Estimates, from a fitted model

SiRh3 possesses an ML-estimated elastic constant c12 of 183 GPa. Short answer: ML-estimated bandgap of RbNb(PO4)2 is 3.7 electronvolts.